# Neural-network predictions for known or invented materials

ML-r2SCAN run on triclinic K2LuInSe4O12 in P1, no. 1 finished: formation energy per atom = -1.62 eV/atom